Estimates for ideal, clean interfaces

According to ML-predicted r2SCAN+rVV10, the K-terminated KMgF3(001)–Pt3Sn(111) interface (remark: this method failed a lab check: a work of adhesion's change between two substrates) has a W_sep of 0.39 J/m^2. At the ML-predicted r2SCAN+rVV10 level, a film of ZrS(001) (P4/nmm) on Hf3Te2(001) (I4/mmm) shows a W_sep of 0.74 J/m^2. According to ML-predicted r2SCAN+rVV10, a film of ThIr5(10-10) (P6/mmm) on NbP(001) (I41md) has a W_sep of 5.14 J/m^2. At the ML-predicted r2SCAN+rVV10 level, a film of YB2(10-11) (P6/mmm) on TiSi2(001) (Fddd) shows a W_sep of 2.62 J/m^2. According to ML-predicted r2SCAN+rVV10, a film of Cr2AlC(0001) (P63/mmc) on MoS2(0001) (P63/mmc) (remark: this method failed a lab check: work of separation) has a W_sep of 1.88 J/m^2. At the ML-predicted r2SCAN+rVV10 level, a film of Cu(110) (Fm-3m) on Mo3B2(100) (P4/mbm) shows a W_sep of 4.24 J/m^2. According to ML-predicted r2SCAN+rVV10, a film of YSi2(11-20) (P6/mmm) on MoB2(01-12) (R-3m) has a W_sep of 2.87 J/m^2. According to ML-predicted r2SCAN+rVV10, a film of CaHBr(001) (P4/nmm) on MgGeAs2(001) (I-42d) has a W_sep of 0.2 J/m^2. According to ML-predicted r2SCAN+rVV10, a film of LaS(100) (Fm-3m) on Na2PtO2(010) (Immm) (remark: this method failed a lab check: work of separation) has a W_sep of 1.01 J/m^2. At the ML-predicted r2SCAN+rVV10 level, a film of Sn(100) (I41/amd) on CoGa(110) (Pm-3m) shows a W_sep of 1.67 J/m^2. At the ML-predicted r2SCAN+rVV10 level, a film of SiO2(100) (I-42d) on Si2CN4(100) (Aea2) shows a W_sep of 1.87 J/m^2. At the ML-predicted r2SCAN+rVV10 level, a film of BaNb4O6(001) (P4/mmm) on NdN(100) (Fm-3m) (remark: this method failed a lab check: work of separation) shows a W_sep of 1.49 J/m^2. At the ML-predicted r2SCAN+rVV10 level, a film of BaSnF6(11-20) (R-3) on Na2Se(111) (Fm-3m) shows a W_sep of 0.41 J/m^2. At the ML-predicted r2SCAN+rVV10 level, the rutile-structured GeO2(110)–Ce(111) interface (remark: this method failed a lab check: a work of adhesion's change between two substrates) shows a W_sep of 2.59 J/m^2. According to ML-predicted r2SCAN+rVV10, a film of V(110) (Im-3m) on YGe(111) (Cmcm) has a W_sep of 3.02 J/m^2. At the ML-predicted r2SCAN+rVV10 level, a film of SrGa4(103) (I4/mmm) on SrAgP(10-10) (P63/mmc) (remark: this method failed a lab check: work of separation) shows a W_sep of 1.1 J/m^2. According to ML-predicted r2SCAN+rVV10, a film of Cs(110) (Im-3m) on ZrTe(11-20) (P-6m2) has a W_sep of 0.55 J/m^2. At the ML-predicted r2SCAN+rVV10 level, a film of BiAlO3(11-20) (R3c) on Rb2Se3(010) (Cmc21) shows a W_sep of 0.58 J/m^2. At the ML-predicted r2SCAN+rVV10 level, a film of LaMg(100) (Pm-3m) on NbIr3(100) (Pm-3m) shows a W_sep of 4.24 J/m^2. According to ML-predicted r2SCAN+rVV10, a film of Ir3Si4(100) (Pnma) on CaGeN2(110) (I-42d) (remark: this method failed a lab check: work of separation) has a W_sep of 2.64 J/m^2. At the ML-predicted r2SCAN+rVV10 level, a film of V6Si5(011) (Ibam) on Ti3B4(001) (Immm) shows a W_sep of 3.61 J/m^2. According to ML-predicted r2SCAN+rVV10, Pm-3m SrHg(110) on Pnma LaInO3(110) (remark: this method failed a lab check: work of separation) has a W_sep of 1.69 J/m^2. At the ML-predicted r2SCAN+rVV10 level, a film of GeO2(100) (P42/mnm) on InPS4(100) (I-4) shows a W_sep of 0.21 J/m^2. According to ML-predicted r2SCAN+rVV10, a film of Li2AgSb(100) (F-43m) on CdZnTe2(100) (P-4m2) [zincblende (110)] has a W_sep of 0.73 J/m^2.